Estimates, from a fitted model

For each compound: ML-estimated bulk modulus [GPa]; ML-estimated formation enthalpy [eV/atom]; ML-estimated Young's modulus [GPa]
SnAg2As2 is 66 -0.02 58
Ca2P is 49.1 -1.08 69
ZnN6 is 19.2 0.52 25
Sr7Sb4O19 is 102 -2.56 130
InTe2 is 26.5 -0.30 35
ZrNaO4 is 72 -2.33 90
Yb6Cu23 is 97 -0.17 100
La0.48Ca0.52MnO3 is 161 -2.77 200
SrPdS2O6 is 39.3 -1.76 43
H1.98F0.02 is 0.82 0.01 2.4
Na3YF6 is 45.3 -3.58 61
PdNi3Co3Cu3 is 166 -0.01 170
Al2CaGd2O7 [I4/mmm] is 180 -3.63 270
Cu3YbSr2O7 is 117 -2.09 170
Fe0.46Mg1.54O4Si is 137 -2.98 170
K2SBr6 is 16.4 -0.91 20
GaCO3 is 117 -1.77 150
AsOF3 is 14.4 -1.97 27
Mn4GdB is 124 -0.26 190
Al2SnO5 is 180 -2.87 250
Au0.2La0.8O2 is 121 -2.69 130
TbRhGe3 is 105 -0.73 120
Ho2PbBaO6 is 133 -2.93 160
LaHgSe is 58 -1.40 69
MgRu2Tb6 is 61 -0.28 67
Ge4DyCo6 [P-6m2] is 161 -0.40 220
Nb4.17Ta0.75Si2.768Rh0.312 is 198 -0.65 290
Nb4InS8 is 77 -1.15 100
RuCuO3 is 202 -0.99 170
Al2Ti3Mg3O12 is 161 -3.29 230
NiSrAs is 70 -0.86 90
PbBiO2Cl0.9I0.1 is 52 -1.32 57